- Cs<sub>2</sub>KP in P6<sub>3</sub>/mmc: ML-r2SCAN+rVV10 cohesive energy 1.89 eV/atom
- Tb<sub>4</sub>VIr<sub>3</sub> in Pmmm: ML-DFT (r2SCAN) cohesive energy 6.09 eV/atom
- SrHf(BO3)2 in R-3: ML-r2SCAN+rVV10 cohesive energy 7.08 eV/atom
- AgCuHgGeSe<sub>4</sub> in Pc: ML-r2SCAN+rVV10 cohesive energy 3.09 eV/atom